| compound | functional | Gibbs energy of GB segregation [eV] |
|---|---|---|
| Ta dissolved in Al at 850 K | ML-r2SCAN | -0.31 |
| La solute in hcp Co at 850 K | ML-r2SCAN | -1.79 |
| C dissolved in Pd at 600 K | ML-r2SCAN | -0.25 |
| Sc dissolved in Al at 500 K | ML-r2SCAN | -0.38 |
| Y in Ir at 800 K | ML-r2SCAN | -1.45 |
| Ba in Ag at 900 K | ML-r2SCAN | -1.29 |
| Sn dissolved in Ta at 650 K | ML-r2SCAN | -0.44 |
| Sn dissolved in Ta at 600 K | ML-r2SCAN | -0.44 |
| H dissolved in Ag at 550 K | ML-r2SCAN | 0.00 |
| Sb dissolved in Cu at 650 K | ML-r2SCAN | -0.72 |
| Ta dissolved in Al at 750 K | ML-r2SCAN | -0.31 |
| Pd dissolved in Mo at 400 K | ML-r2SCAN | -1.21 |